Estimates from a network trained on simulations for materials that may not exist (not calculations):

Within ML-r²SCAN, Rb₃Si₆BO₁₅ [No. 4] is found to have an electronic part of the relative permittivity at the r²SCAN level of 2.35.
HgInF₅ [No. 15] was studied in ML-r²SCAN, where its ε_inf equals 2.57.
KAuPSe₂S [No. 12] was studied in ML-HSEsol, where its ε_inf equals 5.39.
VCdO₅ [No. 189] was studied in ML-PBEsol+U, where its ε_inf equals 3.97.
Ba2WRe2O12 [C2/c] was studied in ML-r²SCAN, where its ε_inf equals 3.08.
CaMn₂O(PO₄)₂ [No. 5] was studied in ML-r2SCAN+U and HSE06, where its ε_inf equals 3.35.
InYAl₂Se₆ [No. 1] was studied in ML-r²SCAN, where its electronic part of the relative permittivity at the r²SCAN level equals 6.04.
Al₅As₃Se₃ [No. 25] was studied in ML-r2SCAN and r2SCAN+rVV10, where its ε_inf equals 6.66.
Within ML-r2SCANh, Ag₄As₃PPb₄S₁₂ [No. 4] is found to have an ε_inf of 7.51.
Within ML-PBEsol+U, FeGe₂O₅ [No. 63] is found to have an ε_inf of 4.19.
Cs2WO4 [C2/m] was studied in ML-r²SCAN, where its electronic part of the relative permittivity at the r²SCAN level equals 2.67.
SrTi₂O₅ [No. 14] was studied in ML-r2SCANh, where its ε_inf equals 4.38.
Within ML-HSE, Mg₃Mo₂N₆ [No. 44] is found to have an ε_inf of 5.94.
CaV2O4 [P21/m] was studied in ML-HSE, where its ε_inf equals 4.27.
Within ML-HSE, HoAlGa₆TeO₁₅ [No. 4] is found to have an ε_inf of 3.64.
Li₄TiTe₄ [No. 121] was studied in ML-r2SCAN and r2SCAN+rVV10, where its ε_inf equals 5.45.
Within ML-r²SCAN, ScHfTaO6 [P42nm] is found to have an ε_inf of 4.66.
Within ML-HSE, Cs₄Rb₂CdF₈ [No. 15] is found to have an ε_inf of 2.18.
Rb4Ru2OCl10 [I4/mmm] was studied in ML-r2SCAN and r2SCAN+rVV10, where its ε_inf equals 4.34.
ordered In₁.₅Ga₀.₅TiO₅ [No. 4] was studied in ML-r2SCAN+U and HSE06, where its ε_inf equals 4.57.
Within ML-HSE, Ba₂Ag₂Te₂O [No. 139] is found to have an ε_inf of 6.88.
Ga₂Si₂O₇ [No. 12] was studied in ML-r²SCAN, where its electronic part of the relative permittivity at the r²SCAN level equals 3.21.
Within ML-r2SCAN+U and HSE06, C13H16O4 [P4] is found to have an ε_inf of 2.59.
Within ML-r2SCAN and r2SCAN+rVV10, K2HgSe2 [C2/m] is found to have an ε_inf of 3.87.
PbC₂O₄·2H₂O [No. 62] was studied in ML-r²SCAN, where its ε_inf equals 3.03.
Within ML-r2SCAN0, Tm₂Sn₂Se₇ [No. 7] is found to have an ε_inf of 7.16.
YZn2MoO6 [P-1] was studied in ML-HSE, where its ε_inf equals 4.55.
Rb6Mn3V3O16 [P21/c] was studied in ML-HSE06, on the structure from r2SCAN+U, where its ε_inf equals 3.25.
PbAl₂Se₂S₂ [No. 66] was studied in ML-HSE, where its ε_inf equals 6.48.
Ca3PbSe4 [Cmcm] was studied in ML-r²SCAN, where its electronic part of the relative permittivity at the r²SCAN level equals 7.15.
KSrBe₂(BO₃)₂F [No. 163] was studied in ML-r²SCAN, where its ε_inf equals 2.55.
ordered Mg₂Ge₀.₅Si₀.₅ [No. 123] was studied in ML-r²SCAN, where its ε_inf equals 13.1.